Estimates for ideal, clean interfaces

TiO2 (101) (P42/mnm)/hexagonal BeO (0001)A
functional: ML-predicted r2SCAN+rVV10
work per unit area to separate the interface into two free surfaces: 3.13 J/m^2

I4/mcm Zr2Si(211) on Im-3m Nb(110)
functional: ML-predicted r2SCAN+rVV10
work per unit area to separate the interface into two free surfaces: 4.13 J/m^2

β-DyH2 (111)/β-Co (110)
functional: ML-predicted r2SCAN+rVV10
work per unit area to separate the interface into two free surfaces: 2.52 J/m^2

Nb (110) on graphite-type C (0001)
functional: ML-predicted r2SCAN+rVV10
remark: this method failed its lab check
reversible work per unit area to separate the interface into two free surfaces: 1 J/m^2

hexagonal Pt2B (10-10)/rhombohedral Ba3Nb2O8 (0001)
functional: ML-predicted r2SCAN+rVV10
remark: this method failed a lab check: work of separation
work per unit area to separate the interface into two free surfaces: 0.57 J/m^2

Tl (0001) on Sn-terminated SrSnO3 (010)
functional: ML-predicted r2SCAN+rVV10
remark: this method failed a lab check: a work of adhesion's change between two substrates
reversible work per unit area to separate the interface into two free surfaces: 0.94 J/m^2

body-centered cubic Ta (110)/hexagonal MgTe (11-20)
functional: ML-predicted r2SCAN+rVV10
remark: this method failed a lab check: work of separation
work per unit area to separate the interface into two free surfaces: 1.59 J/m^2

cubic HfC (100)/tetragonal Ta2Si (211)
functional: ML-predicted r2SCAN+rVV10
work per unit area to separate the interface into two free surfaces: 2.81 J/m^2

tetragonal BaTiO3 (100)/tetragonal SnF4 (001)
functional: ML-predicted r2SCAN+rVV10
work per unit area to separate the interface into two free surfaces: 0.66 J/m^2

tetragonal Pd4Se (100)/orthorhombic Bi2GeO5 (110)
functional: ML-predicted r2SCAN+rVV10
remark: this method failed a lab check: work of separation
work per unit area to separate the interface into two free surfaces: 1.46 J/m^2

tetragonal PrOCl (001)/hexagonal InGaO3 (11-20)
functional: ML-predicted r2SCAN+rVV10
work per unit area to separate the interface into two free surfaces: 0.68 J/m^2

hexagonal WC (10-10)/CrB-type NiB (110)
functional: ML-predicted r2SCAN+rVV10
work per unit area to separate the interface into two free surfaces: 3.96 J/m^2

F-43m AlSb(111)B on P63/mmc LiNbO2(0001)
functional: ML-predicted r2SCAN+rVV10
work per unit area to separate the interface into two free surfaces: 0.97 J/m^2

anti-ThCr2Si2-type Gd2BiO2 (001)/hexagonal MoN (10-10)
functional: ML-predicted r2SCAN+rVV10
work per unit area to separate the interface into two free surfaces: 2.78 J/m^2

cubic Ti2C (100)/hexagonal Tb (0001)
functional: ML-predicted r2SCAN+rVV10
work per unit area to separate the interface into two free surfaces: 2.61 J/m^2

Au (111) on WO2 (100)
functional: ML-predicted r2SCAN+rVV10
remark: this method has passed no lab check, and failed one on pairs that react
reversible work per unit area to separate the interface into two free surfaces: 1.35 J/m^2

body-centered cubic Nb (110)/hexagonal WS2 (0001)
functional: ML-predicted r2SCAN+rVV10
remark: this method failed a lab check: work of separation
work per unit area to separate the interface into two free surfaces: 1.46 J/m^2

Pm-3m TaIr3(100) on I4/mmm TiGa3(112)
functional: ML-predicted r2SCAN+rVV10
work per unit area to separate the interface into two free surfaces: 4.58 J/m^2

Im-3m K(100) on I-43d Y2C3(100)
functional: ML-predicted r2SCAN+rVV10
work per unit area to separate the interface into two free surfaces: 0.83 J/m^2

Fm-3m SrF2(110) on Amm2 KNbO3(100)
functional: ML-predicted r2SCAN+rVV10
work per unit area to separate the interface into two free surfaces: 0.42 J/m^2

hexagonal PbI2 (0001) [4H polytype]/orthorhombic CsCuO (110)
functional: ML-predicted r2SCAN+rVV10
work per unit area to separate the interface into two free surfaces: 0.2 J/m^2

kesterite-type Cu2ZnSnS4 (001)/B3 BeTe (100)
functional: ML-predicted r2SCAN+rVV10
work per unit area to separate the interface into two free surfaces: 1.84 J/m^2

Re(0001) on B-ended ZrB2(0001) (aluminium diboride structure)
functional: ML-predicted r2SCAN+rVV10
remark: this method has passed no lab check, and failed one on pairs that react
reversible work per unit area to separate the interface into two free surfaces: 5.89 J/m^2

hexagonal Zr3Al3C5 (0001)/β-DyH2 (111)
functional: ML-predicted r2SCAN+rVV10
work per unit area to separate the interface into two free surfaces: 1.76 J/m^2